Surrogate-model predictions for possibly hypothetical materials (not simulated directly):

We ran ML-r2SCAN+rVV10 on Ga₂Se₂Te₂Zn (Cccm) and found that its isochoric specific heat at 298 K is 0.268 J/(g K).
When O₆Pb₂TeZn (C2/c) is calculated with ML-DFT (r2SCAN), the isochoric specific heat at 298 K is 0.286 J/(g K).
When AuF (gold monofluoride) (Pnma) is calculated with ML-r2SCAN+rVV10, the isochoric specific heat at 298 K is 0.207 J/(g K).
When AgF₄Sr₂ (P2₁/c) is calculated with ML-DFT (r2SCAN), the isochoric specific heat at 298 K is 0.456 J/(g K).
When In₂PSb (I-42d) is calculated with ML-r2SCAN+rVV10, the isochoric specific heat at 298 K is 0.245 J/(g K).
When B₄Ba₅Cl₂O₁₀ (C2/c) is calculated with ML-DFT (r2SCAN), the isochoric specific heat at 298 K is 0.391 J/(g K).
We ran ML-r2SCAN+U on Ga₂Ni₅O₁₃Pt₂ (C2/c) and found that its isochoric specific heat at 298 K is 0.399 J/(g K).
We ran ML-DFT (r2SCAN) on H₂HfO₆P₂ (C2/c) and found that its isochoric specific heat at 298 K is 0.477 J/(g K).
When F₅Mg₃Mn₃O₇ (Cm) is calculated with ML-r2SCAN+U, the isochoric specific heat at 298 K is 0.748 J/(g K).
We ran ML-DFT (r2SCAN) on SnGa2ZrTe6 (C2/c) and found that its isochoric specific heat at 298 K is 0.218 J/(g K).
We ran ML-DFT (r2SCAN) on HO₁₅SbSn₄TiZr₃ (Pm) and found that its isochoric specific heat at 298 K is 0.411 J/(g K).
When Ba3CaO4 (P2/c) is calculated with ML-r2SCAN+U, the isochoric specific heat at 298 K is 0.360 J/(g K).
When Ni(C2O4)(OH)2 (P-1) is calculated with ML-DFT (r2SCAN), the isochoric specific heat at 298 K is 0.796 J/(g K).
When Mo₄O₂₁Rb₆U₂ (R-3m) is calculated with ML-DFT (r2SCAN), the isochoric specific heat at 298 K is 0.381 J/(g K).
We ran ML-DFT (r2SCAN) on NbO₆SbZn₂ (R3) and found that its isochoric specific heat at 298 K is 0.455 J/(g K).
When As₂La₂NiO₂Zn (P-4m2) is calculated with ML-DFT (r2SCAN), the isochoric specific heat at 298 K is 0.314 J/(g K).
We ran ML-DFT (r2SCAN) on MgSiN₂ (magnesium silicon nitride) (Pna2₁) and found that its isochoric specific heat at 298 K is 0.745 J/(g K).
When Ag₆Ra₂Se₁₂SrTi₃ (C2) is calculated with ML-DFT (r2SCAN), the isochoric specific heat at 298 K is 0.255 J/(g K).
We ran ML-DFT (r2SCAN) on BaS2O7 (P-1) and found that its isochoric specific heat at 298 K is 0.515 J/(g K).
When HfNa₈P₄ (Fd-3m) is calculated with ML-r2SCAN+rVV10, the isochoric specific heat at 298 K is 0.609 J/(g K).
We ran ML-DFT (r2SCAN) on Ca₁₁Hf₃O₂₈SeZr₆ (P-3m1) and found that its isochoric specific heat at 298 K is 0.474 J/(g K).
We ran ML-DFT (r2SCAN) on K₁₆O₁₈Rb₈Si₃ (P-1) and found that its isochoric specific heat at 298 K is 0.586 J/(g K).
We ran ML-DFT (r2SCAN) on F₆MgZn₂ (P4₂/mnm) and found that its isochoric specific heat at 298 K is 0.710 J/(g K).
We ran ML-r2SCAN+U on HgTeO4 (Pmn21) and found that its isochoric specific heat at 298 K is 0.294 J/(g K).
We ran ML-DFT (r2SCAN) on Ga₂Mn₂Sn (Pm) and found that its isochoric specific heat at 298 K is 0.323 J/(g K).
When BaCaAl2C4 (I4/mcm) is calculated with ML-DFT (r2SCAN), the isochoric specific heat at 298 K is 0.516 J/(g K).
We ran ML-DFT (r2SCAN) on V2CrGe6 (C222) and found that its isochoric specific heat at 298 K is 0.355 J/(g K).
When CdS₂Zn (P-4m2) is calculated with ML-r2SCAN+rVV10, the isochoric specific heat at 298 K is 0.376 J/(g K).
We ran ML-r2SCAN+rVV10 on C16H14BrNO2 (P21) and found that its isochoric specific heat at 298 K is 0.931 J/(g K).
We ran ML-r2SCAN+rVV10 on AgAl₂CuLi₂Se₁₁Sn₃ (P6₃) and found that its isochoric specific heat at 298 K is 0.318 J/(g K).
We ran ML-r2SCAN+rVV10 on BeCd2PoTe2 (Cccm) and found that its isochoric specific heat at 298 K is 0.201 J/(g K).
We ran ML-DFT (r2SCAN) on CuS₇SiV₃ (P6₃) and found that its isochoric specific heat at 298 K is 0.551 J/(g K).